C10H12O14Gd2 (P-1) by ML-r2SCAN and r2SCAN+rVV10 => static dielectric constant 5.27